{"compound": "rhombohedral dibismuth tritelluride", "space_group": "R-3m, no. 166", "system": "point defect Zr_Bi", "method": "ML-DD-RSH-CAM", "remark": "further charges may be stable", "ε(+1/0) − Ev [eV]": 0.7}